Values estimated by a neural network for real and hypothetical materials (not calculations):

Formula  Method  Remark  Density [g/cc]
melt-quenched amorphous Ta0.78Al0.22O2.28  ML-r²SCAN+rVV10  a learned potential made the glass  6.82
melt-quenched amorphous Zn0.56Ge0.44O1.44  ML-r²SCAN+rVV10  a learned potential made the glass  4.96
amorphous B73La27 oxynitride with 32% N  ML-r²SCAN+rVV10  a learned potential made the glass  3.85
amorphous Ti23As26S26Se25  ML-r²SCAN+rVV10  a learned potential made the glass  3.98
melt-quenched amorphous silicon barium yttrium oxynitride (Si0.68Ba0.2Y0.12O1.353N0.258)  ML-r²SCAN+rVV10  a learned potential made the glass  3.61
amorphous Sb24Co68Nb8  ML-r²SCAN+rVV10  a learned potential made the glass  8.53
melt-quenched amorphous Se0.5S0.27Ge0.23  ML-r²SCAN+rVV10  a learned potential made the glass  3.58
melt-quenched amorphous Ta0.44Zn0.26W0.2In0.1O2.11  ML-r²SCAN+rVV10  a learned potential made the glass  6.88
melt-quenched amorphous Se0.65As0.33Ge0.02  ML-r²SCAN+rVV10  a learned potential made the glass  4.37
melt-quenched amorphous In0.37Zn0.29Hf0.25Ga0.09O1.48  ML-r²SCAN+rVV10  a learned potential made the glass  7.17
melt-quenched amorphous Al0.34Si0.3Hf0.3P0.06O1.86  ML-r²SCAN+rVV10  a learned potential made the glass  4.74
amorphous Fe58Ir42  ML-r²SCAN  a learned potential made the glass  13.06